Machine-learning estimates, not calculations

[ML-predicted r2SCAN+rVV10] I4/mcm Mo5Si3(101)/P-3m1 CaMg2Sb2(0001) junction (remark: this method failed a lab check: work of separation): work of separation = 1.7 J/m²
[ML-predicted r2SCAN+rVV10] Fd-3m LiZn(100) on Pn-3m SiC2N4(100) (remark: this method failed a lab check: work of separation): work of separation = 1.64 J/m²
[ML-predicted r2SCAN+rVV10] Pnma ZrPtGe(001) on P41212 TeO2(110) (remark: this method failed a lab check: work of separation): work of separation = 2.1 J/m²
[ML-predicted r2SCAN+rVV10] I-42d AgGaTe2(110) on P63/mmc BN(0001): work of separation = 0.24 J/m²
[ML-predicted r2SCAN+rVV10] P-31c Ti3O(10-10) on R-3m PtTe(0001): work of separation = 2.31 J/m²
[ML-predicted r2SCAN+rVV10] Pm-3m AuZn(100)/Pnnm CaBr2(100) junction (remark: this method failed a lab check: work of separation): work of separation = 0.38 J/m²
[ML-predicted r2SCAN+rVV10] Fm-3m ScS(100)/Pm-3m Rb3AuO(110) junction (remark: this method failed a lab check: work of separation): work of separation = 0.81 J/m²
[ML-predicted r2SCAN+rVV10] P6_3/mmc Ti2GaC(0001)/Fd-3m Ti2C(111) junction: work of separation = 5.4 J/m²
[ML-predicted r2SCAN+rVV10] I4/mcm CoSn2(110) on Pm-3m Na3OCl(100) (remark: this method failed a lab check: work of separation): work of separation = 1.22 J/m²
[ML-predicted r2SCAN+rVV10] Fddd TiGe2(111)/R-3m PdCoO2(0001) junction: work of separation = 4.02 J/m²
[ML-predicted r2SCAN+rVV10] P4/mbm Nb3B2(100)/Fm-3m NaBr(100) junction (remark: this method failed a lab check: work of separation): work of separation = 0.7 J/m²
[ML-predicted r2SCAN+rVV10] Pnma SrNbO3(100)/P6_3mc ZnO(11-20) junction (remark: this method failed a lab check: work of separation): work of separation = 2 J/m²
[ML-predicted r2SCAN+rVV10] Fd-3m LaRh2(111)/Fddd RuAl2(001) junction (remark: this method failed a lab check: work of separation): work of separation = 2.71 J/m²
[ML-predicted r2SCAN+rVV10] Cmcm TiSi2(021)/I-42m Cu2ZnGeSe4(101) junction (remark: this method failed a lab check: work of separation): work of separation = 1.24 J/m²
[ML-predicted r2SCAN+rVV10] P6_3/mmc Hf(0001)/Pm-3m PaIr3(111) junction: work of separation = 4.9 J/m²
[ML-predicted r2SCAN+rVV10] Pm-3n Mo3Si(111)/Pm-3m Ti3AlC(111) junction: work of separation = 4.38 J/m²